Approximate values from a learned model for known or invented materials (not calculations):

ML-r2SCAN shifted to the HSE06 gap run on CaC2O2N2 (space group R3c, No. 161) finished: direct absorption edge (α = 1 μm⁻¹) = 5.51 eV